Estimated by a model fitted to DFT

When CsCl-type NdCd(110) deposited on rutile ruthenium dioxide (101) is calculated with surrogate r2SCAN+rVV10, the ideal work of separation is 3.68 J m-2.
When cubic carbon(110) deposited on orthorhombic gadolinium aluminate (100) is calculated with surrogate r2SCAN+rVV10, the ideal work of separation is 1.81 J m-2.
We ran surrogate r2SCAN+rVV10 on cubic Pd3Sn(110) deposited on cubic gallium phosphide (110) (remark: this method failed a lab check: work of separation) and found that its ideal work of separation is 2.27 J m-2.
When Fm-3m NdSe(100) on Pnma ThS2(100) is calculated with surrogate r2SCAN+rVV10 (remark: this method failed a lab check: work of separation), the ideal work of separation is 1.21 J m-2.
We ran surrogate r2SCAN+rVV10 on trigonal titanium diselenide (0001) deposited on tetragonal magnesium hydride (101) (remark: this method failed a lab check: work of separation) and found that its ideal work of separation is 0.28 J m-2.
We ran surrogate r2SCAN+rVV10 on hexagonal Nb3S4(11-20) deposited on cementite-type Cr3C(010) and found that its ideal work of separation is 3.19 J m-2.
We ran surrogate r2SCAN+rVV10 on titanium disilicide (001) [Fddd] deposited on α-Mg3Sb2(0001) (remark: this method failed a lab check: work of separation) and found that its ideal work of separation is 1.6 J m-2.
We ran surrogate r2SCAN+rVV10 on orthorhombic ruthenium diphosphide (101) deposited on tetragonal PZT 50/50 (110) [perovskite (100)] and found that its ideal work of separation is 1.6 J m-2.
We ran surrogate r2SCAN+rVV10 on Cd(0001) on MgB-ended MgB2(10−14) (aluminium diboride structure) (remark: this method has passed no lab check, and failed one on pairs that react) and found that its ideal work of separation is 1.38 J m-2.
We ran surrogate r2SCAN+rVV10 on P4132 Mo3Al2C(100) on Fm-3m Co(100) and found that its ideal work of separation is 4.42 J m-2.
We ran surrogate r2SCAN+rVV10 on scheelite-type zirconium germanate (001) deposited on cubic Ca3SnO(100) and found that its ideal work of separation is 1.36 J m-2.
When orthorhombic Ir3Si4(100) deposited on fcc rhodium(111) is calculated with surrogate r2SCAN+rVV10, the ideal work of separation is 4.41 J m-2.
When hexagonal aluminum nitride (10-10) deposited on cubic potassium hexachloroplatinate (100) is calculated with surrogate r2SCAN+rVV10, the ideal work of separation is 0.56 J m-2.
We ran surrogate r2SCAN+rVV10 on tetragonal Hf3Si2(111) deposited on WC-type zirconium monotelluride (10-10) and found that its ideal work of separation is 1.45 J m-2.
We ran surrogate r2SCAN+rVV10 on fcc silver(100) deposited on MoSi2-type TaNi2(112) and found that its ideal work of separation is 2.65 J m-2.
We ran surrogate r2SCAN+rVV10 on FeB-type zirconium monogermanide (001) deposited on orthorhombic ZrPtGe(001) and found that its ideal work of separation is 2.94 J m-2.